Approximate values from a learned model for materials that may not exist (not first-principles results).

We ran ML-r2SCAN+rVV10 on a learned potential's paths on Ga interstitial migration in Ga3AsS3 [#17] (ion charge: 2, path: the easiest) and found that its diffusion barrier is 0.68 eV.
When S vacancy (V_S) diffusion in diantimony trisulfide (Sb2S3) [#166] (ion charge: -2, path: the easiest) is calculated with ML-HSE06 on a learned potential's paths, the diffusion barrier is 0.58 eV.
When Pr vacancy (V_Pr) diffusion in Pr2SnGe2 (praseodymium tin germanide) [#127] (path: the easiest) is calculated with ML-r2SCAN on a learned potential's paths, the diffusion barrier is 1.98 eV.
When O vacancy (V_O) diffusion in Bi4Te2S3O9 [#174] (ion charge: -2, path: the easiest) is calculated with ML-HSE06 on a learned potential's paths, the diffusion barrier is 0.43 eV.
When O vacancy (V_O) diffusion in Li7AsO2 [#227] (ion charge: -2, path: the easiest) is calculated with ML-r2SCAN on a learned potential's paths, the diffusion barrier is 2.49 eV.
We ran ML-HSE06 on a learned potential's paths on O migration by the vacancy mechanism in SrNb2O6 [P-43m] (charge: -2, path: the easiest) and found that its diffusion barrier is 0.58 eV.
When Y vacancy (V_Y) diffusion in Ba2YAlO5 (barium yttrium aluminum oxide) [#14] (ion charge: 2, path: the easiest) is calculated with ML-HSE06 on a learned potential's paths, the diffusion barrier is 2.74 eV.
We ran ML-r2SCAN on a learned potential's paths on F vacancy (V_F) diffusion in samarium oxide fluoride (SmOF) [#166] (ion charge: -1, path: the easiest) and found that its diffusion barrier is 0.65 eV.